Surrogate-model predictions

crystal, method, remark, work of separation [J/m²]
MgAg (110)/titanium dioxide (110) [P42/mnm], ML-r2SCAN+rVV10, this method failed a lab check: work of separation, 1.49
TmAu (100)/Ti4O5 (100), ML-r2SCAN+rVV10, -, 2.73
nickel arsenide (10-11)/copper monotelluride (001), ML-r2SCAN+rVV10, -, 0.92
P4/mbm Hf3Ge2(111) on Pnma GeSe(100), ML-r2SCAN+rVV10, this method failed a lab check: work of separation, 1.97
Ni3Sn4 (001)/rhodium silicide (100), ML-r2SCAN+rVV10, -, 2.19
lanthanum tristannide (100)/Nb3Si (100), ML-r2SCAN+rVV10, -, 2.47
aluminum diboride (10-12)/tantalum dioxide (100), ML-r2SCAN+rVV10, -, 0.94
Cu6Sn5 (100)/bismuth ruthenate (110), ML-r2SCAN+rVV10, -, 1.73
strontium stannate (001)/lanthanum indate (100), ML-r2SCAN+rVV10, -, 2.8
P-3m1 PtSe2(0001) on I4/mcm TiSb2(112), ML-r2SCAN+rVV10, -, 0.58
aluminum (111)/scandium digermanide (021), ML-r2SCAN+rVV10, -, 1.89
Pm-3m ScPd3(110) on Fm-3m Co2MnAl(110), ML-r2SCAN+rVV10, -, 3.88
pentatitanium trisilicide (0001)/BaMg2Bi2 (0001), ML-r2SCAN+rVV10, this method failed a lab check: work of separation, 1.67
Cu3Al (021)/dimolybdenum nitride (001), ML-r2SCAN+rVV10, -, 2.85
C2/m In2Si2O7(110) on Pnma BaH2(100), ML-r2SCAN+rVV10, -, 1.75
Cu2CdSnTe4 (001)/lithium cobalt oxide (10-14), ML-r2SCAN+rVV10, -, 0.46